Estimates from a network trained on simulations for possibly hypothetical materials (not calculations)

[ML-r2SCAN with HSE06's shift] amorphous Nb40Hf30Bi21Si9 oxide (remark: a learned potential made the glass; this method failed a lab check): predicted Tauc gap = 4.09 eV
[ML-r2SCAN with HSE06's shift] Si0.65Ga0.35O1.82 glass (remark: a learned potential made the glass; this method failed a lab check): predicted Tauc gap = 4.92 eV
[ML-r2SCAN with HSE06's shift] Sn0.55Se0.35As0.1 glass (remark: a learned potential made the glass; this method failed a lab check): predicted Tauc gap = 0.34 eV
[ML-r2SCAN with HSE06's shift] Se0.65P0.28Bi0.07 glass (remark: a learned potential made the glass; this method failed a lab check): predicted Tauc gap = 1.64 eV
[ML-r2SCAN with HSE06's shift] silicon aluminum boron oxynitride glass (Si0.52Al0.35B0.13O0.704N0.704) (remark: a learned potential made the glass; this method failed a lab check): predicted Tauc gap = 5.08 eV
[ML-r2SCAN with HSE06's shift] amorphous W45Si55 (remark: a learned potential made the glass; this method failed a lab check): predicted Tauc gap = 2.74 eV
[ML-r2SCAN with HSE06's shift] Te0.56Sb0.3In0.14 glass (remark: a learned potential made the glass; this method failed a lab check): predicted Tauc gap = 0.67 eV
[ML-r2SCAN with HSE06's shift] amorphous Se51Nb49 oxide (remark: a learned potential made the glass; this method failed a lab check): predicted Tauc gap = 3.99 eV